At the ML-r²SCAN, averaged at 300 K, over all directions level, BaLaPO5 [Cmmm] shows a mean hole mass of 2.19 mₑ.

According to ML-r²SCAN+rVV10, K2MgTe2 [Ibam] has a hole mass of 1.81 m_e.

At the ML-r²SCAN+rVV10 level, CsMgInCl$_6$ (cesium magnesium indium chloride) [P312, No. 149] shows a hole mass of 11.2 m_e.

At the ML-r²SCAN+U level, SrPu(PO$_4$)$_2$ [C2/m, No. 12] shows a hole mass of 7.9 m_e.

According to ML-r²SCAN+U+rVV10, Tc3TeBr4Cl3 [P3] has a hole mass of 12.0 m_e.

According to ML-r2SCAN meta-GGA, LiYNpS4 [Pccn] has a hole mass of 2.78 m_e.

At the ML-r2SCAN meta-GGA level, Sr2Ag8Te7 [Pmn21] shows a hole mass of 0.73 m_e.

At the ML-r²SCAN+rVV10 level, C$_5$H$_{13}$ClO$_7$ [P2$_1$, No. 4] shows a hole mass of 12.4 m_e.